According to ML-hybrid DFT (HSE06), a substitutional nickel impurity at the copper site (NiCu) in copper tantalum niobium selenide Cu6TaNbSe8 (space group No. 216) (remark: further charges may be stable) has a trap level Et − Ev (+/0) of 0.36 eV. According to ML-r2SCAN with HSE06 band edges, W on Ta's site in SrTaF7 (space group P21/m) (remark: further charges may be stable) has a trap level Et − Ev (+/0) of 4.64 eV. At the ML-r2SCAN+rVV10 with HSE06 band edges level, antisite mercury on the selenium sublattice (HgSe) in magnesium mercury selenide MgHgSe2 (space group No. 31) (remark: further charges may be stable) shows a trap level Et − Ev (+/0) of 1.25 eV. At the ML-DD-RSH-CAM level, Tm on Zr's site in KTmZrSe4 (space group P21/c) (remark: further charges may be stable; 4f levels left out) shows a trap level Et − Ev (+/0) of 0.13 eV. At the ML-r2SCAN with HSE06 band edges level, a substitutional copper impurity at the gallium site (CuGa) in rubidium gallium chromium oxide RbGaCr2O8 (space group No. 12) (remark: further charges may be stable) shows a trap level Et − Ev (+/0) of 0.62 eV. According to ML-r2SCAN with HSE06 band edges, a substitutional carbon impurity at the nitrogen site (CN) in Si3N4 (space group No. 176) (remark: further charges may be stable) has a trap level Et − Ev (+/0) of 1.02 eV. At the ML-hybrid DFT (HSE06) level, a substitutional magnesium impurity at the scandium site (MgSc) in Sc2CF2 (space group No. 164) (remark: further charges may be stable) shows a trap level Et − Ev (+/0) of 0.24 eV. At the ML-r2SCAN with HSE06 band edges level, interstitial Mg in MgSb4O8 (space group P1) (remark: further charges may be stable) shows a trap level Et − Ev (+/0) of 2.33 eV. According to ML-r2SCAN with HSE06 band edges, antisite selenium on the boron sublattice (SeB) in B5P3Se3 (space group No. 25) (remark: further charges may be stable) has a trap level Et − Ev (+/0) of 0.58 eV. According to ML-r2SCAN with HSE06 band edges, a substitutional manganese impurity at the zinc site (MnZn) in calcium zinc nitride Ca2ZnN2 (space group No. 139) (remark: further charges may be stable) has a trap level Et − Ev (+/0) of 0.60 eV. At the ML-hybrid DFT (HSE06) level, a substitutional lanthanum impurity at the barium site (LaBa) in K2BaCdBi2 intermetallic (space group No. 26) (remark: further charges may be stable) shows a trap level Et − Ev (+/0) of 0.34 eV. According to ML-r2SCAN with HSE06 band edges, a substitutional carbon impurity at the nitrogen site (CN) in magnesium niobium nitride Mg2NbN3 (space group No. 15) (remark: further charges may be stable) has a trap level Et − Ev (+/0) of 0.26 eV.